According to ML-r2SCAN meta-GGA, Rh₂PdAl in No. 139 has a bulk-to-shear modulus ratio of 2.75. At the ML-r²SCAN+rVV10 level, Ac₃Al₂As₁₀H₃₀N₅O₃₀ in No. 12 shows a dE_g/dP of 31 meV/GPa.